Machine-learning estimates, not calculations

crystal	space group	system	functional	complex binding energy for neutral pair from neutral constituents (positive if bound) [eV]
beta-Ga2O3	C2/m	Si on O's site next to interstitial Li	ML-estimated HSE	1.19